Surrogate-model predictions

We ran estimated HSE06 hybrid DFT on V_{O}-mediated N_{O} diffusion in In₂O₃ (space group #206) (bixbyite, -1 charge state) and found that its migration barrier is 2.48 eV.
When a C–La defect pair (C_{Zr}–La_{Zr}) in HfZrO₄ (space group #7) (long-range-ordered alloy) is calculated with surrogate HSE06 hybrid DFT (remark: shallow levels aren't counted), the (0/-1) defect level above the top of the valence band is 1.18 eV.
When a Ge–Cl defect pair (Ge_{Ga}–Clᵢ) in monoclinic Ga₂O₃ is calculated with ML-HSE06 hybrid DFT, the complex binding energy for Ge_{Ga}⁺¹ + Clᵢ⁻¹ -> (Ge_{Ga}–Clᵢ)⁰ (energy released on pairing) is 0.57 eV.
When a P–Mn defect pair (P_{N}–Mnᵢ) in wurtzite GaN (space group #186) is calculated with ML-HSE06 hybrid DFT (remark: shallow levels aren't counted), the (+1/0) defect level below the bottom of the conduction band is 0.72 eV.
We ran ML-estimated HSE06 hybrid DFT on a Se–Zr defect pair (Se_{N}–Zr_{Al}) in wurtzite AlN (space group #186) (remark: shallow levels aren't counted) and found that its (+1/0) defect level above the top of the valence band is 4.29 eV.
When Ni migration by the interstitial mechanism in LaAlO3 (space group R-3c) (rhombohedral, charge +3) is calculated with ML-predicted r2SCAN meta-GGA, the migration barrier is 2.69 eV.
We ran surrogate HSE06 hybrid DFT on interstitial F next to interstitial F in C (space group Fd-3m) and found that its complex binding energy for Fᵢ⁻¹ + Fᵢ⁻¹ + h⁺ -> (Fᵢ–Fᵢ)⁻¹ (energy released on pairing) is 0.4 eV.
When a Li–S defect pair (Li_{Zn}–S_{O}) in InGaZnO₄ (space group #10) (long-range-ordered alloy) is calculated with ML-estimated HSE06 hybrid DFT, the complex binding energy for Fermi energy at mid-gap (energy released on pairing) is 0.5 eV.
When a Be–N defect pair (Be_{Hf}–N_{O}) in ferroelectric orthorhombic HfO₂ is calculated with ML-predicted HSE06 hybrid DFT, the complex binding energy for neutral defects (energy released on pairing) is 3.08 eV.
When a Mg–P defect pair (Mg_{Si}–P_{Si}) in zinc-blende SiC is calculated with estimated HSE06 hybrid DFT (remark: shallow levels aren't counted), the (0/-1) defect level above the top of the valence band is 0.71 eV.
When an In–Ni defect pair (In_{Ce}–Niᵢ) in ceria (CeO₂) (space group #225) is calculated with ML-estimated HSE06 hybrid DFT, the complex binding energy for In_{Ce}⁻¹ + Niᵢ⁺³ -> (In_{Ce}–Niᵢ)⁺² (energy released on pairing) is 1.26 eV.
When migration of the C interstitial in GeO₂ (space group #152) (α-quartz, +2 charge state) is calculated with ML-r2SCAN meta-GGA, the migration barrier is 1.33 eV.